Estimates, from a fitted model

For each compound: ML-estimated average volume per atom [Å³ per atom]; ML-estimated enthalpy of formation from the elements [eV/atom]; ML-estimated thermal conductivity [W/(cm K)]
La4Ge(TeO)4: 23.9 -2.5 0.016
La2Si3Ag2O10: 13.66 -2.9 0.014
SnP2H14C5S2F4 (No. 64): 11.79 -0.49 0.015
Zn3As4(OF)6: 13.71 -1.9 0.017
Rb4As6Te3S24 (No. 167): 26.7 -0.40 0.0078
Sr2In13Ir4: 23.0 -0.36 0.15
B1.95Al0.05S2O9: 11.04 -1.9 0.079
Gd2MnVO6: 11.87 -3.1 0.024
Sr4Co2Cu6Cl6O27: 13.88 -1.1 0.014
Na2Cd2Pt3: 19.19 -0.29 0.54
Ca2Sb2O6F: 12.72 -2.5 0.026
EuFe2S4Br: 22.9 -1.1 0.027
CoH6C2O4F2: 9.27 -1.1 0.017
GaSiP3 (No. 62): 18.29 -0.32 0.058
GeCu2N: 12.73 0.15 0.21
SrMn(IO4)(OH): 13.68 -1.7 0.012
MgSrY0.1Fe3.9O8 (No. 227): 12.23 -2.2 0.043
HoAlCo4: 14.04 -0.35 0.17
RbCa0.98Tm0.02I3: 42.8 -1.8 0.0064
PrP2H2CS6: 20.1 -0.68 0.014
HAlW2O8: 11.91 -2.3 0.027
CsLaCO4: 16.79 -2.7 0.015
BaV2Zn3H2Se10: 23.4 -0.78 0.010
Yb2Si2Mo3H2O17: 12.35 -2.6 0.030